At the ML-r2SCAN+rVV10 on a learned potential's paths level, interstitial Nb diffusion in α-BiNbO4 (ion charge: 2, path: the easiest) shows a migration barrier E_m of 1.70 eV.
According to ML-r2SCAN on a learned potential's paths, interstitial Ni diffusion in nickel aluminum germanide Ni4Al3Ge (Pmmm, orthorhombic) (path: the easiest) has a migration barrier E_m of 0.23 eV.
At the ML-r2SCAN+rVV10 on a learned potential's paths level, Ca migration by the interstitial mechanism in CaS (Fm-3m) (charge: 2, path: the easiest) shows a migration barrier E_m of 0.98 eV.
According to ML-HSE06 on a learned potential's paths, O vacancy migration in barium tin oxide Ba4SnO5 (I4, tetragonal) (ion charge: -2, path: the easiest) has a migration barrier E_m of 0.63 eV.
According to ML-r2SCAN on a learned potential's paths, O vacancy migration in molybdenum oxide MoO3 (Cmcm, orthorhombic) (ion charge: 1, path: the easiest) has a migration barrier E_m of 0.68 eV.
At the ML-HSE06 on a learned potential's paths level, O vacancy migration in La2WMoSb2O12 (P21, monoclinic) (ion charge: -2, path: the easiest) shows a migration barrier E_m of 0.72 eV.
At the ML-r2SCAN+rVV10 on a learned potential's paths level, interstitial N diffusion in C7H16N2O (P21212, orthorhombic) (ion charge: 2, path: the easiest) shows a migration barrier E_m of 0.67 eV.
According to ML-r2SCAN+rVV10 on a learned potential's paths, K migration by the interstitial mechanism in KErS2 (P63/mmc) (charge: 1, path: the easiest) has a migration barrier E_m of 0.34 eV.
At the ML-HSE06 on a learned potential's paths level, interstitial Ca diffusion in Ca9AlAs3N4 (C2, monoclinic) (ion charge: 2, path: the easiest) shows a migration barrier E_m of 0.52 eV.
According to ML-r2SCAN on a learned potential's paths, interstitial Ni diffusion in nickel zirconium antimonide Ni2ZrSb (P63/mmc, hexagonal) (path: the easiest) has a migration barrier E_m of 1.11 eV.
According to ML-HSE06 on a learned potential's paths, interstitial Ge diffusion in titanium nickel germanide TiNiGe (C2/m, monoclinic) (path: the easiest) has a migration barrier E_m of 0.86 eV.
At the ML-r2SCAN on a learned potential's paths level, O vacancy migration in La2Y4Se3O6 (C2, monoclinic) (ion charge: -2, path: the easiest) shows a migration barrier E_m of 0.88 eV.